Crystal, Space group, System, Functional, Remark, Result
Al(001) on LaGaO3(010) (orthorhombic perovskite structure), -, -, ML-r2SCAN+rVV10 with HSE06 band edges, -, n-type barrier height 1.82 eV
monoclinic Cr2GdSbO6, P21/m, (201) surface, ML-DFT-r2SCAN, -, ionization energy 4.78 eV
Sn(100) on LiF(110), -, -, ML-r2SCAN+rVV10 with HSE06 band edges, -, n-type barrier height 6.11 eV
Ag(001) on Sr2TiO4(001) (K2NiF4 structure), -, -, ML-r2SCAN+rVV10 with HSE06 band edges, -, n-type barrier height 1.19 eV
monoclinic AlBaBO4, Cm, oxygen vacancy (V_O), ML-r2SCAN with HSE06 band edges, further charges may be stable, E(+/0) - E_VBM 3.48 eV
cubic Ir3V7 intermetallic, Im-3m, "neutral iridium vacancy (Vac_Ir), Ir-rich", ML-DFT-r2SCAN, -, defect formation energy 3.99 eV
Ta(110) on LiTaO3(11−20), -, -, ML-r2SCAN+rVV10, this method failed a lab check, separation work 2.55 J/m^2
cubic Mn, Fm-3m, single calcium impurity atom, ML-DFT-r2SCAN, -, heat of solution with respect to the pure elemental solute 1.98 eV
"junction between β-Al1.25In0.25Ga0.5O3 and β-Ga1.75Al0.25O3, pseudomorphic on β-Al0.75Ga1.25O3(−201)", -, -, an ML model of a dielectric-dependent hybrid+SOC, this method failed a lab check, VBO (first layer relative to the second layer) -0.04 eV
Ba2ZnHfSe5, Cmc21, "(130) surface, from the bulk band edges", ML-DFT-HSE06, -, ionization energy 5.38 eV
tetragonal copper selenide Cu2Se, P43212, (102) surface, ML-RPBE, -, DFT (RPBE) adsorption energy for H* 0.86 eV
LiMgCr3VO8, R3m, -, ML-r2SCAN+U, -, shear elastic modulus 71 GPa
monoclinic ZnGeS3, C2/m, antisite zinc on the germanium sublattice (Zn_Ge), ML-r2SCAN+rVV10 with HSE06 band edges, further charges may be stable, E(0/-) - E_VBM 0.82 eV
amorphous Zn72Al19Sn9 oxide, -, -, ML-r2SCAN+rVV10, a learned potential made the glass, modulus of elasticity 103 GPa
amorphous Ta1O2.14N0.24 on GaN, -, -, ML-r2SCAN with hybrid band edges, a learned potential made the glass; this method failed a lab check, conduction band offset (barrier for electrons) 1.03 eV
monoclinic Sb2Se3, P2, "antisite selenium on the antimony sublattice (Se_Sb), in the growth that favours it most", ML-r2SCAN+rVV10 with HSE06 band edges, further charges may be stable, formation energy with the Fermi level at midgap 0.82 eV